Machine-learning estimates, not calculations

Calculations on a nearest-neighbor pair of a missing Hf atom and substitutional Ba on the Hf sublattice in monoclinic HfO2 (space group P21/c) with ML-HSE06 yield a binding energy (positive if they attract) (Ba_Hf(-2) + v_Hf(-2) → Ba_Hf–v_Hf(-4)) of 1.51 eV.
Calculations on As at an O site next to B on the Sn site in rutile SnO2 with estimated HSE06 yield a binding energy for As_O(0) + B_Sn(-1) → As_O–B_Sn(-1) of 1.54 eV.
Calculations on the first-neighbour pair formed by substitutional Si on the Ga site and an extra Fe atom between lattice sites in wurtzite GaN (space group P63mc) with estimated HSE06 yield a binding energy at E_F = the conduction band's bottom of 0.06 eV.
With ML-HSE06, we obtain for S on the O sublattice as a nearest neighbour of one Cu atom in an interstitial position in alpha-Al2O3 (space group R-3c) a binding energy of the complex formed via S_O(0) + Cu_i(+1) → S_O–Cu_i(+1) of 0.58 eV.
With ML-HSE06, we obtain for Al on Ga's site next to interstitial N in zinc-blende GaAs a binding energy (positive if they attract) (between neutral defects) of 0.33 eV.
Calculations on a complex of Be at a Ge site and a Cl_i interstitial in diamond-cubic Ge (space group Fd-3m) with ML-HSE06 yield a binding energy for Be_Ge(-2) + Cl_i(+1) → Be_Ge–Cl_i(-1) of 1.2 eV.
With ML-HSE06, we obtain for Pd on Si's site next to interstitial Na in silicon an energy lowering upon pairing, Pd_Si(0) + Na_i(+1) → Pd_Si–Na_i(+1) of 0.24 eV.
Calculations on Ba on Si's site next to Li on Si's site in sinoite (Si2N2O) with ML-predicted HSE06 yield a binding energy of the complex formed via Ba_Si(0) + Li_Si(-1) → Ba_Si–Li_Si(-1) of 2.69 eV.
With ML-HSE06, we obtain for As on O's site next to Zn on Ga's site in InGaZnO4 (space group P2/m) (an ordered alloy) a binding energy of the complex formed via As_O(+5) + Zn_Ga(0) → As_O–Zn_Ga(+5) of 2.67 eV.
Calculations on Cu at a C site paired with a Ni atom at an interstitial site in C (space group Fd-3m) with surrogate HSE06 yield a binding energy (positive if they attract) (Fermi level at the conduction band's bottom) of 1.68 eV.
With ML-predicted HSE06, we obtain for Pd at a site normally held by Si in the first coordination shell of Te occupying one C site in 4H-SiC a charge-neutral pair binding energy of 3.94 eV.
With surrogate HSE06, we obtain for Fe at an interstitial site and Al substituting for Ga side by side in β-Ga2O3 a binding energy (positive if they attract) (Al_Ga(0) + Fe_i(0) → Al_Ga–Fe_i(0)) of 0 eV.